Surrogate-model predictions

compound & symmetry & system & functional & result \\
\hline
wurtzite GaN & - & complex formed by a substitutional P impurity at the Ga site and a substitutional Sr impurity at the Ga site (P$_\text{Ga}$–Sr$_\text{Ga}$) & surrogate HSE06 & binding energy (positive if they attract) (Fermi level at mid-gap) 1.36 eV \\
4H-SiC & - & complex formed by a substitutional Ru impurity at the Si site and a substitutional Ti impurity at the Si site (Ru$_\text{Si}$–Ti$_\text{Si}$) & surrogate HSE06 & binding energy (positive if they attract) (between neutral defects) 0.29 eV \\
α-Al$_{2}$O$_{3}$ & - & complex formed by a substitutional Sc impurity at the Al site and a substitutional Se impurity at the O site (Sc$_\text{Al}$–Se$_\text{O}$) & surrogate HSE06 & binding energy (positive if they attract) (Sc_Al(0) + Se_O(+2) → Sc_Al–Se_O(+2)) 0.56 eV \\
InGaZnO4 & P2/m & Ga on Zn's site next to Lu on In's site, an ordered alloy & ML-estimated HSE06 & binding energy (positive if they attract) (Fermi level at the conduction band's bottom) 0.03 eV \\